# Estimates from a network trained on simulations for real and hypothetical materials (not calculations)

Calculations on the Ga0.1875In0.8125As–In0.75Al0.0625Ga0.1875As heterointerface, (110) orientation, at the in-plane lattice constant of GaAs with ML-HSE06 with spin–orbit coupling (remark: this method failed a lab check) yield an electron barrier from the first layer into the second of 0.10 eV.
Calculations on amorphous Nb90N10 oxynitride with 76% N with ML-r²SCAN with HSE06's shift (remark: a learned potential made the glass; this method failed a lab check) yield an estimated Tauc gap of 2.81 eV.
With ML-GGA-PBEsol, we obtain for the (010) Ti8ZnSiTe4 surface in Cmmm a work function of 4.03 eV.
Calculations on Li2Sr3Zn2P4 in P-3m1 with ML-r2SCAN meta-GGA yield an estimated band gap of 0.91 eV.
Calculations on V3Ir on top of Si (001) with ML-r²SCAN with HSE06 band edges (remark: this method failed a lab check) yield an electron barrier of 0.55 eV.
Calculations on the (110) Cr2SnSe5 surface in Cmc2_1 with ML-r2SCAN meta-GGA yield a surface energy of 0.38 J/m².
With ML-r²SCAN with HSE06's shift, we obtain for amorphous 53TeO2–47SiO2 (mol%) (remark: a learned potential made the glass; this method failed a lab check) an estimated Tauc gap of 3.76 eV.
With ML-r2SCAN meta-GGA, we obtain for the (10-14) Ti3TaCo8 surface in R3m a surface energy of 2.70 J/m².